Estimates for ideal, clean interfaces

ML-estimated r2SCAN+rVV10 predicts that cubic LaNi2(111) on top of cubic Cu3Au(111) has a work of separation W_sep of 2.78 J/m^2.

ML-estimated r2SCAN+rVV10 predicts that hexagonal Tm(10-10) on top of monoclinic HfSe3(001) (remark: this method failed a lab check: work of separation) has a work of separation W_sep of 2.84 J/m^2.

ML-estimated r2SCAN+rVV10 predicts that cubic FeCo(110) on top of cubic ZrIr3(111) has a work of separation W_sep of 4.52 J/m^2.

ML-estimated r2SCAN+rVV10 predicts that hexagonal MgTe(11-20) on top of tetragonal SnO(001) has a work of separation W_sep of 0.22 J/m^2.

ML-estimated r2SCAN+rVV10 predicts that face-centered cubic Ag(100) on top of tetragonal Sn(110) has a work of separation W_sep of 1.62 J/m^2.

ML-estimated r2SCAN+rVV10 gives orthorhombic CaAg(010) on top of AlB2-type ThNi2(0001) a work of separation W_sep of 2.32 J/m^2.

ML-estimated r2SCAN+rVV10 gives L21 Co2MnSn(110) on top of tetragonal ZrAl3(101) a work of separation W_sep of 3.09 J/m^2.

ML-estimated r2SCAN+rVV10 predicts that C2/m Nb2Se(001) on Fm-3m Co2MnSi(111) has a work of separation W_sep of 2.59 J/m^2.

ML-estimated r2SCAN+rVV10 gives cubic ThN(100) on top of cubic Ir(111) a work of separation W_sep of 3.69 J/m^2.

ML-estimated r2SCAN+rVV10 gives P42/mnm RuO2(101) on Cmcm InBr(010) (remark: this method failed a lab check: work of separation) a work of separation W_sep of 0.97 J/m^2.

ML-estimated r2SCAN+rVV10 gives cubic LaTe(100) on top of CsCl-type TiTc(100) a work of separation W_sep of 2.41 J/m^2.

ML-estimated r2SCAN+rVV10 gives hexagonal MoSe2(0001) on top of cubic Ge(111) a work of separation W_sep of 0.5 J/m^2.

ML-estimated r2SCAN+rVV10 predicts that P-62m TaN(11-20) on Pm-3m SrHg(100) has a work of separation W_sep of 2.48 J/m^2.

ML-estimated r2SCAN+rVV10 predicts that P4/mmm FePt(101) on Pnma GeSe(100) (remark: this method failed a lab check: work of separation) has a work of separation W_sep of 1.39 J/m^2.

ML-estimated r2SCAN+rVV10 predicts that SiO2(001) [P41212] on top of orthorhombic SrCaSn(100) has a work of separation W_sep of 2.48 J/m^2.

ML-estimated r2SCAN+rVV10 predicts that cubic ZrO2(110) on top of cubic BeS(110) has a work of separation W_sep of 2.15 J/m^2.